These calculated values have been blurred a little, so none is exact

crystal  case  functional  remark  result
alpha-alumina  Ga-Ti pair (Ga_Al–Ti_Al)  approximate HSE06  some electrons of Ga_Al(-2) may be the host's own  binding energy (positive if they attract) (Fermi level at the conduction band's bottom) -0.47 eV
m-zirconia  Cl-Si pair (Cl_O–Si_Zr)  approximate HSE06  Cl_O–Si_Zr(+5) can rearrange into a lower defect; Cl_O–Si_Zr(+5) may not be converged; the host may rearrange around Cl_O–Si_Zr(+5); the host may rearrange around Cl_O(+3)  binding energy (positive if they attract) (Cl_O(+3) + Si_Zr(+1) + h⁺ → Cl_O–Si_Zr(+5)) 1.5 eV